# Learned estimates of DFT results for possibly hypothetical materials (not calculations)

- Ti4GeSc2 (Cmcm): ML-r²SCAN free-carrier plasma frequency 1.87 eV
- zirconium zinc platinum antimonide Zr2ZnPt4Sb4 (No. 121): ML-HSE06 optical dielectric constant 17.6
- strontium silicide SrSi2 (No. 187): ML-r²SCAN resistivity ρ at 300 K 32.5 μΩ-cm
- monolayer WSSe (Se side down) on Ag(100): ML-r²SCAN+rVV10 energy per unit area to separate the interface into unrelaxed slabs 0.66 J/m²